Values estimated by a neural network for real and hypothetical materials (not simulated directly).

amorphous Hf57Si30Zr13 oxide / ML-r2SCAN+rVV10 (remark: a learned potential made the glass) / material density 6.71 g/cm^3
glassy ZrCuCa (atomic ratio Zr:Cu:Ca = 49:28:23) / ML-r2SCAN (remark: a learned potential made the glass) / material density 5.03 g/cm^3
amorphous Zr69Sn18Al8Ta5 oxide / ML-r2SCAN+rVV10 (remark: a learned potential made the glass) / material density 5.71 g/cm^3
amorphous Sb28P8Ge4Se60 / ML-r2SCAN+rVV10 (remark: a learned potential made the glass) / material density 4.81 g/cm^3
melt-quenched amorphous Hf₀.₅₄Al₀.₃₅Si₀.₁₁O₁.₈₂₅ / ML-r2SCAN+rVV10 (remark: a learned potential made the glass) / material density 6.88 g/cm^3
Nb15.8Bi11.8Al3.7La2.4O66.3 glass / ML-r2SCAN+rVV10 (remark: a learned potential made the glass) / material density 6.05 g/cm^3
melt-quenched amorphous Si₀.₆₈Ca₀.₂₉La₀.₀₃O₁.₆₉₅ / ML-r2SCAN+rVV10 (remark: a learned potential made the glass) / material density 2.73 g/cm^3
Sr17.1B16.3Si8.4O58.2 glass / ML-r2SCAN+rVV10 (remark: a learned potential made the glass) / material density 3.40 g/cm^3
Al34.8Si2.3Hf2O60.9 glass / ML-r2SCAN+rVV10 (remark: a learned potential made the glass) / material density 3.56 g/cm^3
Si–La–Al–O–N glass (27.4 at.% Si, 11.5 at.% La, 3.8 at.% Al, 16 at.% O and 41.2 at.% N) / ML-r2SCAN+rVV10 (remark: a learned potential made the glass) / material density 4.19 g/cm^3
amorphous Zn43Te21Si19Al17 oxide / ML-r2SCAN+rVV10 (remark: a learned potential made the glass) / material density 4.49 g/cm^3
In29Hf5.3Ge3.8O61.8 glass / ML-r2SCAN+rVV10 (remark: a learned potential made the glass) / material density 7.04 g/cm^3
Sr–Mg–La–O–N glass (42.3 at.% Sr, 9.9 at.% Mg, 2.7 at.% La, 22.5 at.% O and 22.5 at.% N) / ML-r2SCAN+rVV10 (remark: a learned potential made the glass) / material density 4.14 g/cm^3
Ti13.3Nb10Al10O66.7 glass / ML-r2SCAN+rVV10 (remark: a learned potential made the glass) / material density 4.00 g/cm^3
amorphous Sb64Ge8S28 / ML-r2SCAN+rVV10 (remark: a learned potential made the glass) / material density 5.22 g/cm^3
ScSiSe glass (atomic ratio Sc:Si:Se = 14:10:76) / ML-r2SCAN+rVV10 (remark: a learned potential made the glass) / material density 3.95 g/cm^3